Estimates, from a fitted model

For each compound: ML-estimated elastic constant C12 [GPa]; ML-estimated thermal conductivity [W/(cm K)]; ML-estimated enthalpy of formation [eV/at.]; ML-estimated mean atomic volume [Å³]
Ti-Cu compound Ti0.88Cu1.12, 120 0.261 -0.11 13.91
Ge2Ir2Yb, 90 0.174 -0.74 17.24
MoWV, 180 0.97 -0.06 15.13
Ca0.99Au0.01, 17 1.58 -0.05 44.1
Dy2O7Zr2, 100 0.0194 -3.83 13.15
Cs6KAs4BrCl18, 9 0.00380 -1.51 31.3
strontium manganese telluride SrMn4Te5, 28 0.0138 -0.79 28.8
dysprosium titanium oxide Dy4Ti3O12, 130 0.0217 -3.67 11.77
Cs3Sr2CoBr4Cl5, 13 0.0065 -2.16 32.9
Rb2AgSbCl6, 19 0.00460 -1.45 30.0
BAs0.92P0.08, 73 3.50 -0.21 13.58
Cd-Cu compound CdCu, 90 1.67 -0.04 15.72
LuCo2B2C, 160 0.240 -0.49 10.46
Al-In-Co-W compound Al0.752In0.048Co6.32W0.88, 170 0.188 -0.09 11.61
Si3PtO8, 51 0.092 -2.41 12.27
Nb-Fe compound Nb2.28Fe0.72, 120 0.177 -0.05 16.29
scandium iodide (#148), 7.5 0.0123 -1.40 38.2
rubidium ytterbium bromide Rb3Yb2Br9, 7.2 0.0074 -2.10 35.3
CaTi4(PO4)6, 14 0.0319 -2.87 12.85
cobalt(III) chloride, 12 0.0189 -0.87 21.5
Fe-Cu compound Fe0.7Cu0.3, 110 0.482 0.09 12.05
K2SnF2Br2, 13 0.0064 -2.13 26.1
P5GeMn2, 43 0.060 -0.34 15.76